# Learned estimates of DFT results for materials that may not exist

## a-Pb42.9Si4.8O52.4
ML-r2SCAN+rVV10 results
remark: a learned potential made the glass
energy of formation: -1.48 eV per atom

## amorphous Zr62B17Fe21
ML-r2SCAN meta-GGA results
remark: a learned potential made the glass
energy of formation: -0.05 eV per atom

## a-Y26.4Zr5.7Si5.7O62.3
ML-r2SCAN+rVV10 results
remark: a learned potential made the glass
energy of formation: -3.70 eV per atom

## a-Si–Al–O–N (31 at.% Si, 3.4 at.% Al, 62.3 at.% O and 3.3 at.% N)
ML-r2SCAN+rVV10 results
remark: a learned potential made the glass
energy of formation: -2.86 eV per atom